Estimated by a model fitted to DFT

Crystal  Symmetry  System  Theory  Remark  Result
ZnTe  -  interstitial iodine (Iᵢ) diffusion, charge state +3  ML-r²SCAN  -  migration barrier 1.18 eV
diamond cubic Si  Fd-3m  interstitial Cu next to interstitial Li  ML-estimated HSE06  shallow levels aren't counted  transition level ε(2+/+) measured from the VBM 0.6 eV
cubic Sc2O3  Ia-3  interstitial Be next to interstitial Sc  surrogate HSE06  shallow levels aren't counted  transition level ε(0/-) measured from the VBM 5.38 eV
β-Ga₂O₃  C2/m  pair made of substitutional molybdenum on the gallium site and substitutional barium on the gallium site  ML-estimated HSE06  -  pairing energy (positive if bound) for Fermi level at the host's own trapped hole's level -0.4 eV
4H-SiC  P6₃mc  pair made of substitutional vanadium on the silicon site and substitutional titanium on the carbon site  ML-HSE06  -  pairing energy (positive if bound) for Ti_C⁰ + vanadium_Si⁰ → (Ti_C–vanadium_Si)⁰ 0.8 eV
hexagonal La2O3  P-3m1  Ge on La's site next to Re on La's site  surrogate HSE06  shallow levels aren't counted  transition level ε(-/3-) measured from the VBM 4.35 eV
monoclinic ZrO₂  P2₁/c  pair made of a zirconium-site vacancy and an oxygen-site vacancy  ML-estimated HSE06  -  pairing energy (positive if bound) for neutral pair from neutral constituents 5.96 eV
ordered ferroelectric HfZrO₄  Pc  interstitial arsenic (Asᵢ) diffusion, charge state +1  estimated r²SCAN  -  migration barrier 1.17 eV
o-HfO₂  Pca2₁  pair made of substitutional carbon on the oxygen site and substitutional beryllium on the hafnium site  estimated HSE06  -  pairing energy (positive if bound) for E_F = E_v + E_g/2 3.93 eV
bixbyite In2O3  Ia-3  C on O's site next to P on In's site  estimated HSE06  -  pairing energy (positive if bound) for C_O²⁺ + P_In⁰ → (C_O–P_In)²⁺ 2.96 eV
zinc-blende ZnS  -  pair made of hydrogen at an interstitial site and substitutional boron on the zinc site  surrogate HSE06  -  pairing energy (positive if bound) for B_Zn⁺ + Hᵢ⁺ → (B_Zn–Hᵢ)²⁺ 0.17 eV
zinc-blende GaAs  F-43m  vacancy of Ga next to interstitial Fe  estimated HSE06  -  pairing energy (positive if bound) for V_Ga⁻ + Feᵢ⁺ → (V_Ga–Feᵢ)⁰ 1.3 eV
ZnO  -  pair made of substitutional nickel on the zinc site and substitutional chlorine on the oxygen site  estimated HSE06  -  pairing energy (positive if bound) for E_F = E_v + E_g/2 0.12 eV
2H-WSe₂  -  pair made of substitutional niobium on the tungsten site and substitutional magnesium on the tungsten site  ML-estimated HSE06  shallow levels aren't counted  transition level ε(2-/3-) measured from the VBM 1.26 eV
zinc-blende GaP  F-43m  C on P's site next to interstitial Fe  estimated HSE06  -  pairing energy (positive if bound) for E_F = E_v + E_g/2 0.68 eV
beta-Si3N4  P63/m  Cd on Si's site next to Mg on Si's site  ML-predicted HSE06  -  pairing energy (positive if bound) for Cd_Si²⁻ + Mg_Si²⁻ → (Cd_Si–Mg_Si)⁴⁻ -2.12 eV
2H-MoS₂  P6₃/mmc  pair made of substitutional lutetium on the molybdenum site and substitutional potassium on the molybdenum site  estimated HSE06  shallow levels aren't counted  transition level ε(+/0) measured from the VBM 0.13 eV
GaSb  -  pair made of substitutional silicon on the antimony site and substitutional iron on the gallium site  ML-estimated HSE06  -  pairing energy (positive if bound) for neutral pair from neutral constituents -0.04 eV
YOF  R-3m  Nb migration by the interstitial mechanism, rhombohedral, charge +2  ML-estimated r²SCAN  -  migration barrier 2 eV
corundum Al₂O₃  R-3c  interstitial silicon (Siᵢ) diffusion, charge state +2  ML-estimated r²SCAN  -  migration barrier 2.66 eV
GaN  -  pair made of substitutional zirconium on the gallium site and substitutional boron on the gallium site  estimated HSE06  -  pairing energy (positive if bound) for E_F = E_v + E_g/2 0.16 eV
InGaZnO₄  P2/m  pair made of substitutional manganese on the zinc site and substitutional germanium on the gallium site, long-range-ordered alloy  ML-HSE06  -  pairing energy (positive if bound) for neutral pair from neutral constituents -0.01 eV
2H-WS2  P63/mmc  Cd on W's site next to Ti on W's site  ML-predicted HSE06  -  pairing energy (positive if bound) for neutral pair from neutral constituents 0.54 eV
zinc-blende AlAs  F-43m  F on As's site next to Fe on Al's site  ML-estimated HSE06  shallow levels aren't counted  transition level ε(2+/+) measured from the VBM 0.16 eV
c-BN  -  pair made of copper at an interstitial site and substitutional magnesium on the boron site  ML-predicted HSE06  -  pairing energy (positive if bound) for E_F = E_v + E_g/2 1.47 eV
diamond (C)  -  pair made of nickel at an interstitial site and gallium on a lattice site  ML-predicted HSE06  shallow levels aren't counted  transition level ε(0/-) measured from the VBM 3.58 eV
alpha-quartz SiO₂  -  pair made of lithium at an interstitial site and substitutional iron on the silicon site  surrogate HSE06  shallow levels aren't counted  transition level ε(+/0) measured down from the CBM 6.73 eV
anatase TiO2  I41/amd  Sc on Ti's site next to interstitial Fe  estimated HSE06  -  pairing energy (positive if bound) for Sc_Ti⁻ + Feᵢ²⁺ → (Sc_Ti–Feᵢ)⁺ 0.32 eV
sinoite (Si₂N₂O)  -  pair made of a nitrogen interstitial and iron at an interstitial site  ML-estimated HSE06  shallow levels aren't counted  transition level ε(2+/+) measured from the VBM 0.04 eV
rhombohedral LaAlO₃  R-3c  pair made of substitutional silicon on the lanthanum site and substitutional copper on the aluminum site  ML-predicted HSE06  -  pairing energy (positive if bound) for Cu_Al²⁻ + Si_La⁻ → (Cu_Al–Si_La)³⁻ 0.35 eV
AlN  -  pair made of substitutional tellurium on the nitrogen site and substitutional iron on the aluminum site  surrogate HSE06  shallow levels aren't counted  transition level ε(0/-) measured from the VBM 5.41 eV
diamond-cubic Ge  Fd-3m  Au on Ge's site next to B on Ge's site  ML-predicted HSE06  -  pairing energy (positive if bound) for neutral pair from neutral constituents 0.04 eV